Estimates, from a fitted model

Columns: ML-estimated Debye temperature [K]; ML-estimated tensile modulus [GPa]; ML-estimated hardness [GPa]; ML-estimated α_L [10⁻⁶/K]
Mg3Sc6As4S18 | 310 63 2.3 12.2
CaBi2Pt | 170 60 2.0 15.2
Re0.66Mo0.34 | 370 360 8.0 6.7
Zr2SnCl10 | 170 20 1.1 22.6
BiI0.13Cl0.87O | 190 65 1.3 20.3
ScAg2Sn2 | 220 75 1.9 17.0
AuMn4Gd | 280 130 4.6 17.0
PrAgBi2 [P4/nmm] | 180 71 1.4 16.2
MgPRh | 360 150 6.2 12.2
LaNbSb | 220 100 3.7 10.7
Ti3Al0.53Ga0.47 | 460 150 6.9 10.5
Ta0.32Fe0.68 | 410 280 18 8.5
TaCrSn | 320 180 4.8 10.5
CoBi3B | 160 59 2.4 14.1
Gd6CuSb2Rh2O10 | 330 140 7.6 9.7
TiRhBr | 220 69 3.2 15.8
CoFeIn4MnNi | 250 110 3.1 17.4
EuAg13 | 200 76 1.8 18.9
LuAu0.4Bi0.6Cu4 | 250 130 4.6 14.4
Mo0.9Fe0.1 | 440 310 6.4 7.1
Mn0.2Zn3.8 | 320 110 2.4 24.1
Ti0.978Zr0.096Pd0.6482Al0.2778 | 330 150 5.9 11.2
Hg3Te2PdSe3 | 140 41 0.9 15.1
Mn3Ge7 | 380 140 4.7 18.1
BaRu2O6 | 310 90 4.6 9.0
Zr3Ga2Co2Rh | 330 170 9 10.4
NaKSiB3HO8 | 470 70 4.9 19.2
BC2Br2O | 170 14 2.5 26.5
CrGaCo1.71Fe0.29 | 400 190 5.6 13.4
fluorine | 160 9 0.52 44.1
Sr2Y3Ge10Ru4Rh6 | 330 170 6.2 11.3
RbSbO(OH)4 | 310 44 1.5 22.7